Estimates for ideal, clean interfaces

Crystal, Theory, Remark, Result
Co2FeGa (100)/SrTiO3 (100), ML-estimated r2SCAN+rVV10, this method failed a lab check: work of separation, interface separation energy 2.64 J m-2
Fm-3m Au(100) on F-43m TmNiSb(110), ML-estimated r2SCAN+rVV10, this method failed a lab check: work of separation, interface separation energy 2.28 J m-2
Fm-3m Au(110) on C2/m CuAl(11-2), ML-estimated r2SCAN+rVV10, -, interface separation energy 2.87 J m-2
SrMg (111)/Cd (0001), ML-estimated r2SCAN+rVV10, -, interface separation energy 1.36 J m-2
Fe (110)/ThSe (100), ML-estimated r2SCAN+rVV10, -, interface separation energy 2.55 J m-2
NiAs (10-10)/NiGe (001), ML-estimated r2SCAN+rVV10, -, interface separation energy 1.9 J m-2
Ta2GaC (0001)/Ba3SnO (110), ML-estimated r2SCAN+rVV10, -, interface separation energy 1.48 J m-2
ZnAl2Se4 (100)/rhombohedral LaAlO3 (01-12), ML-estimated r2SCAN+rVV10, -, interface separation energy 0.36 J m-2
hexagonal NbN (10-10)/PtCoO2 (01-12), ML-estimated r2SCAN+rVV10, -, interface separation energy 2.62 J m-2
Ca (100)/PbI2 (0001) [4H polytype], ML-estimated r2SCAN+rVV10, this method failed a lab check: work of separation, interface separation energy 1.07 J m-2
ScAl3 (100)/Y2C (10-14), ML-estimated r2SCAN+rVV10, -, interface separation energy 2.08 J m-2
bcc W (100)/Ba3In2O6 (001), ML-estimated r2SCAN+rVV10, this method failed a lab check: work of separation, interface separation energy 2.16 J m-2
InTe (100)/MgF2 (100), ML-estimated r2SCAN+rVV10, this method failed a lab check: work of separation, interface separation energy 0.24 J m-2
Mg (0001) deposited on LiCl (001), ML-estimated r2SCAN+rVV10, this method failed a lab check: a work of adhesion's change between two substrates, work of interfacial separation per unit area 0.19 J m-2
Pnnm InS(100) on I-42m Ag2ZnSnS4(001), ML-estimated r2SCAN+rVV10, -, interface separation energy 0.33 J m-2
InGaSb2 (100) [zincblende (110)]/cubic HfO2 (110), ML-estimated r2SCAN+rVV10, -, interface separation energy 0.87 J m-2